Values estimated by a neural network for materials that may not exist (not first-principles results).

When Al on O's site in Zn2Ti3O8 [P31c] (in the growth that favours it most) is calculated with ML-r²SCAN with HSE06 band edges (remark: further charges may be stable), the formation energy with the Fermi level at midgap is -0.12 eV.